Machine-learning estimates, not calculations

surrogate r2SCAN+rVV10 predicts that P6/mmm YSi2(11-20) on Im-3m Mo(110) has a work of separation of 3.42 J/m². surrogate r2SCAN+rVV10 predicts that cubic GaP(110) with an orthorhombic Sb2S3(101) overlayer has a work of separation of 0.77 J/m². surrogate r2SCAN+rVV10 gives hexagonal Ta3AlC2(0001) with an orthorhombic PtSi(101) overlayer a work of separation of 4.25 J/m². surrogate r2SCAN+rVV10 gives Ta(110) on Al-ended AlB2(0001) (aluminium diboride structure) (remark: this method has passed no lab check, and failed one on pairs that react) a work of separation of 4.55 J/m².